| Compound | Symmetry | System | Method | Work function [eV] |
|---|---|---|---|---|
| TiW3Se6 (titanium tungsten selenide) | Pmma | (100) surface | ML-r²SCAN+rVV10 | 4.24 |
| Ca-La-Ni compound CaLaNi10 | Aea2 | (010) surface | ML-r²SCAN | 3.62 |
| Fe2RhO (iron rhodium oxide) | P3m1 | (10-12) surface | ML-r²SCAN | 4.32 |
| TeAu2Cd2 | I4/mmm | (213) surface | ML-r²SCAN+rVV10 | 4.58 |
| Hf-Pd compound Hf3Pd2 | R-3 | (11-20) surface | ML-r²SCAN | 3.75 |
| CaAg3Sb2 (calcium silver antimonide) | Immm | (107) surface | ML-r²SCAN | 4.30 |
| W5B6 (tungsten boride) | Cmmm | (010) surface | ML-r²SCAN | 4.63 |
| Ni-Fe-Zn compound Ni6FeZn | P4/mmm | (112) surface | ML-r²SCAN | 4.89 |